Ga0.79Al0.21O1.5 glass by ML-r2SCAN (remark: a learned potential made the glass) → static dielectric constant 10.7
Ta0.09Ge0.29Se0.62 glass by ML-r2SCAN (remark: a learned potential made the glass) → static dielectric constant 10.2
Mo0.23Ga0.12As0.22Se0.43 glass by ML-r2SCAN (remark: a learned potential made the glass) → static dielectric constant 14.7
amorphous Cu59Si36Zr5 oxide by ML-r2SCAN (remark: a learned potential made the glass) → static dielectric constant 8.8
amorphous Ta93Fe7 oxide by ML-r2SCAN (remark: a learned potential made the glass) → static dielectric constant 19.2
amorphous Si57Y17Zr13Al13 oxynitride with 31% N by ML-r2SCAN (remark: a learned potential made the glass) → static dielectric constant 10.6
Ta0.62Nb0.21Al0.17O2.33 glass by ML-r2SCAN (remark: a learned potential made the glass) → static dielectric constant 16.6
amorphous P50H40K10 at 1.751 g/cm³ by ML-r2SCAN (remark: a learned potential made the glass) → static dielectric constant 8.3